Machine-learning estimates, not calculations

cubic TiN(100)/skutterudite IrAs3(100) | ML-predicted r²SCAN+rVV10 (remark: this method failed a lab check: work of separation) | work of separation W_sep 1.07 J/m²
R-3 ZnGeO3(0001) on R-3m Bi2Se3(0001) | ML-predicted r²SCAN+rVV10 | work of separation W_sep 0.45 J/m²
orthorhombic NbB(001)/rhombohedral LaAlO3(10-14) | ML-predicted r²SCAN+rVV10 (remark: this method failed a lab check: work of separation) | work of separation W_sep 1.59 J/m²
F-43m CdTe(100) on P42/mnm ZnF2(110) | ML-predicted r²SCAN+rVV10 | work of separation W_sep 0.42 J/m²